formula & space group & system & method & remark & result \\
\hline
Sr2Y3V3AgO15 & Pccn, orthorhombic & O interstitial (O_i) & ML-r2SCAN with HSE06 band edges & further charges may be stable & (+/0) level relative to the valence band maximum 0.80 eV \\
Ca4SiSn2O10 & P-1, triclinic & - & ML-DFT-r2SCAN & - & shear modulus G 63 GPa \\
GeTe & R3m & V on Ge's site, in the growth that favours it most & ML-r2SCAN+rVV10 with HSE06 band edges & further charges may be stable & midgap formation energy 0.76 eV \\
PdMo & Pm-3m, cubic & - & ML-DFT-r2SCAN & - & shear modulus G 96 GPa \\
Mn2P5O15 & P2/c, monoclinic & - & ML-DFT-r2SCAN & - & compression modulus 47.2 GPa \\
Mg2AlTaN4 & Pmn21, orthorhombic & - & ML-DFT-r2SCAN & - & r2SCAN electronic dielectric constant 4.77 \\
TaNbO4 & C2/m & interstitial H & an ML model of the study of a defect (r2SCAN, against HSE06's band edges) & further charges may be stable & E_f(defect) at E_F = (E_V + E_C)/2 for the most favorable chemical potentials 1.21 eV \\
KBaInMoO6 & F-43m, cubic & - & ML-DFT-r2SCAN & without LO-TO splitting & highest optical phonon frequency at Γ 836 cm⁻¹ \\
Zr6C4P & Cmcm, orthorhombic & - & ML-DFT-r2SCAN & - & estimated electronic band gap 0.00 eV \\
amorphous AlHfON (36.9 at.% Al, 4.6 at.% Hf, 46.9 at.% O and 11.7 at.% N) & - & - & ML-r2SCAN+rVV10 & a learned potential made the glass & tensile modulus 174 GPa \\
Li3TeSe3Br & P1, triclinic & - & ML-DFT-r2SCAN & - & m_e* 0.60 m_0 \\
SrTa2Zn8Pd & Cm & - & ML-DFT-r2SCAN & - & Drude plasma energy ħΩ_p 2.93 eV \\
ordered Al0.2In0.8 & R-3m, rhombohedral & - & ML-r2SCAN+rVV10 & - & formation enthalpy 0.08 eV per atom \\
Ta2B–SiGe(001) interface & - & - & ML-DFT-r2SCAN & - & specific interface energy γ_i 1.24 J m-2 \\
Al2SeS2 & C2/m & - & ML-r2SCAN and r2SCAN+rVV10 & - & static k value 9.3 \\
amorphous As22Si23Ge8Se47 & - & - & ML-DFT-HSE06 & a learned potential made the glass & estimated band gap excluding tail states 2.28 eV \\